Calculated results with some random noise added

rutile GeO2 (space group P42/mnm), F on O's site next to a vacancy of O; approximate hybrid DFT (HSE06); transition level above valence band (+1/0): 3.94 eV
h-boron nitride, Mg_{B}-C_{N} complex; approximate hybrid DFT (HSE06) (remark: C_N–Mg_B(-1) has rearranged away from the named sites; C_N–Mg_B(-2) has rearranged away from the named sites); transition level above valence band (-1/-2): 2.93 eV
diamond cubic silicon, N_{Si}-Au_{Si} complex; approximate hybrid DFT (HSE06); binding energy (positive if they attract) (between neutral defects): 1.72 eV
monoclinic zirconia (space group P21/c), V_{O} center; approximate hybrid DFT (HSE06); transition level above valence band (+2/+1): 3.27 eV
InGaZnO4 (space group P2/m), Al on Zn's site next to Sn on Ga's site, an ordered alloy; approximate hybrid DFT (HSE06); binding energy (positive if they attract) (between neutral defects): -0.52 eV
β-silicon nitride, sulfur diffusing interstitially, q = -2; approximate hybrid DFT (HSE06); migration barrier (along [0 0 1]): 0.34 eV
WC-type tantalum nitride, diffusion of nitrogen-site fluorine via nitrogen vacancies; approximate DFT (r2SCAN); migration barrier (within the (0 0 1) plane): 3.32 eV
hexagonal La2O3 (space group P-3m1), interstitial H next to interstitial O; approximate hybrid DFT (HSE06); transition level above valence band (+2/+1): 0.61 eV
alpha-alumina, Cu_{i}-Ga_{Al} complex; approximate hybrid DFT (HSE06); transition level above valence band (+3/+2): 0.72 eV
4H-silicon carbide, S_{C}-Ga_{Si} complex; approximate hybrid DFT (HSE06) (remark: at or just beyond a band edge in HSE06); transition level above valence band (0/-1): 2.95 eV
wurtzite AlN (space group P63mc), Ca on Al's site next to a vacancy of Al; approximate hybrid DFT (HSE06) (remark: Ca_Al–v_Al can rearrange into a lower defect; v_Al can rearrange into a lower defect); binding energy (positive if they attract) (Ca_Al(-1) + v_Al(-2) → Ca_Al–v_Al(-3)): -0.41 eV
rhombohedral LaAlO3 (space group R-3c), F on O's site next to interstitial H; approximate hybrid DFT (HSE06); binding energy (positive if they attract) (between neutral defects): 3.02 eV